Approximate values from a learned model for known or invented materials (not first-principles results)

We ran ML-r²SCAN+rVV10 on Be5K12Sb6P4 (R-3m) and found that its c-axis electron effective mass is 1.12 mₑ.

When Bi2Fr3Br9 (Pnna) is calculated with ML-r²SCAN+rVV10, the c-axis electron effective mass is 0.92 mₑ.

When Nb2NiLiO6F (Imma) is calculated with ML-DFT-r2SCAN, the c-axis electron effective mass is 3.0 mₑ.

When Sr5Sb2O2 (P4/mmm) is calculated with ML-r²SCAN+rVV10, the c-axis electron effective mass is 0.58 mₑ.

When Sr2ZrZnMo6S19 (P-3m1) is calculated with ML-r²SCAN+rVV10, the c-axis electron effective mass is 7.7 mₑ.

When CuBiDy2Se5 (Pnma) is calculated with ML-DFT-r2SCAN, the c-axis electron effective mass is 1.60 mₑ.

When Er2Fr3I9 (P6_3/mmc) is calculated with ML-r²SCAN+U+rVV10, the c-axis electron effective mass is 1.62 mₑ.

When MgPNS2 (I4_1/a) is calculated with ML-r²SCAN+rVV10, the c-axis electron effective mass is 1.29 mₑ.

We ran ML-DFT-r2SCAN on LaGdP2O8 (P6_3/mmc) and found that its c-axis electron effective mass is 26.8 mₑ.

We ran ML-DFT-r2SCAN on MoSn12Mg9Ca9O44 (Pnma) and found that its c-axis electron effective mass is 0.48 mₑ.

We ran ML-DFT-r2SCAN on Ga6Sc4Si5Se13 (C2/c) and found that its c-axis electron effective mass is 1.33 mₑ.

We ran ML-r²SCAN+rVV10 on Tl4BaS7 (Pmn21) and found that its c-axis electron effective mass is 0.42 mₑ.

We ran ML-DFT-r2SCAN on InGeSiAs (I2_12_12_1) and found that its c-axis electron effective mass is 0.075 mₑ.

When PdMgLiF6 (P4_2nm) is calculated with ML-r²SCAN+U, the c-axis electron effective mass is 11.3 mₑ.

We ran ML-r²SCAN+rVV10 on NdCsS2 (R-3m) and found that its c-axis electron effective mass is 0.55 mₑ.

When LaSO4Br (Pc) is calculated with ML-DFT-r2SCAN, the c-axis electron effective mass is 13.1 mₑ.

We ran ML-r²SCAN+rVV10 on InMg2Rb7KP5 (P4mm) and found that its c-axis electron effective mass is 0.29 mₑ.

When AuMgF6 (R-3) is calculated with ML-r²SCAN+U, the c-axis electron effective mass is 7.7 mₑ.

We ran ML-r²SCAN+rVV10 on W3Te2Se4 (Cmcm) and found that its c-axis electron effective mass is 1.10 mₑ.

We ran ML-r²SCAN+rVV10 on Sr5AlInGa2P8 (P-1) and found that its c-axis electron effective mass is 0.63 mₑ.

We ran ML-DFT-r2SCAN on ScY3Na4Te8 (R-3m) and found that its c-axis electron effective mass is 0.91 mₑ.

When Na2MgS2 (Ibam) is calculated with ML-r²SCAN+rVV10, the c-axis electron effective mass is 0.29 mₑ.

We ran ML-r²SCAN+rVV10 on Cs2GeCl5F (I4mm) and found that its c-axis electron effective mass is 0.72 mₑ.

We ran ML-r²SCAN+rVV10 on NaTeF5 (Pnma) and found that its c-axis electron effective mass is 1.31 mₑ.

We ran ML-r²SCAN+rVV10 on LiYSe2 (R-3m) and found that its c-axis electron effective mass is 0.55 mₑ.

We ran ML-DFT-r2SCAN on NdBe2BN3H (P-62c) and found that its c-axis electron effective mass is 0.73 mₑ.

We ran ML-DFT-r2SCAN on Cd2TlF5 (Cmcm) and found that its c-axis electron effective mass is 0.79 mₑ.

We ran ML-r²SCAN+U+rVV10 on UNaCsCl6 (P-31c) and found that its c-axis electron effective mass is 43 mₑ.

We ran ML-r²SCAN+U on MnRaO3 (P6_3cm) and found that its c-axis electron effective mass is 1.07 mₑ.

When AgYHgS3 (Pnma) is calculated with ML-r²SCAN+rVV10, the c-axis electron effective mass is 0.36 mₑ.

We ran ML-r²SCAN+U on tristrontium aluminate (Sr3Al2O6) (I4/mmm) and found that its c-axis electron effective mass is 1.16 mₑ.

We ran ML-r²SCAN+rVV10 on ordered NbZn0.5Cd0.5CoS5 (P2) and found that its c-axis electron effective mass is 3.0 mₑ.